# Values estimated by a neural network for possibly hypothetical materials

We ran ML-r2SCAN+rVV10 shifted to the HSE06 gap on PbC2O2N2H6I2 (space group P-1) and found that its estimated onset above band gap is 0.11 eV.

When RbAuBr4 (rubidium tetrabromoaurate) (space group P21/c, No. 14) is calculated with ML-r2SCAN shifted to the HSE06 gap with spin–orbit coupling, the estimated onset above band gap is 0.11 eV.

When Cl20 Cs3 Cu4 Na1 Y4 (space group P-1, No. 2) is calculated with ML-r2SCAN+rVV10 shifted to the HSE06 gap, the estimated onset above band gap is 0.14 eV.

When Br18 C18 N8 O1 (space group P-1, No. 2) is calculated with ML-r2SCAN+rVV10 shifted to the HSE06 gap, the estimated onset above band gap is 0.12 eV.

We ran ML-r2SCAN+U shifted to the HSE06 gap on Br6 Cs1 Li1 U1 (space group P-31c, No. 163) and found that its estimated onset above band gap is 0.55 eV.

When Fr2 Hf1 O12 U3 (space group R-3m, No. 166) is calculated with ML-r2SCAN shifted to the HSE06 gap with spin–orbit coupling, the estimated onset above band gap is 0.29 eV.

We ran ML-r2SCAN+rVV10 shifted to the HSE06 gap on Ba1 Cu1 Se4 V1 (space group P21/m, No. 11) and found that its estimated onset above band gap is 0.24 eV.

When Er1 Na1 O8 S2 (space group P21/m, No. 11) is calculated with ML-r2SCAN shifted to the HSE06 gap (remark: 4f levels left out), the estimated onset above band gap is 0.14 eV.

When Al4 O14 Si3 Ti1 (space group C2/m, No. 12) is calculated with ML-r2SCAN shifted to the HSE06 gap, the estimated onset above band gap is 0.17 eV.

When F5 Ti1 V1 (space group Immm, No. 71) is calculated with ML-r2SCAN+U shifted to the HSE06 gap, the estimated onset above band gap is 0.22 eV.

When SrAl2S4 (strontium thioaluminate) (space group Cmcm, No. 63) is calculated with ML-r2SCAN shifted to the HSE06 gap, the estimated onset above band gap is 0.67 eV.

When Ba2 Ca3 F14 Sr2 (space group P1, No. 1) is calculated with ML-r2SCAN shifted to the HSE06 gap, the estimated onset above band gap is 0.18 eV.

When Bi3 Ca1 I12 Li1 (space group Pnma, No. 62) is calculated with ML-r2SCAN shifted to the HSE06 gap with spin–orbit coupling, the estimated onset above band gap is 0.08 eV.

We ran ML-r2SCAN shifted to the HSE06 gap on B1 O5 Ti1 Y1 (space group C2/c, No. 15) and found that its estimated onset above band gap is 0.20 eV.

When CoVMoO6 (space group P42nm) is calculated with ML-r2SCAN+U shifted to the HSE06 gap, the estimated onset above band gap is 0.11 eV.

When Al3 Rb1 Te4 (space group P63mc, No. 186) is calculated with ML-r2SCAN+rVV10 shifted to the HSE06 gap, the estimated onset above band gap is 0.53 eV.